# A fitted model's guesses for real and hypothetical materials (not calculations)

- Y8Zr3B2C6Br9 in P63/mmc: ML-DFT-r2SCAN E_form -1.45 eV/atom
- Rh2O3(II)-type Ga2O3, F_O, in the growth regime where the defect forms most readily: ML-r²SCAN with HSE06 band edges (remark: further charges may be stable) E_form (E_F at midgap) -0.90 eV
- C5H9NO6S in P-1, Cl_O: ML-DFT-HSE06 (remark: further charges may be stable) charge-state transition level (+/0) referenced to the VBM 2.46 eV
- MnSn4 in I4/mmm, V_Sn migration, path: the easiest: ML-r²SCAN on a learned potential's paths E_m 0.32 eV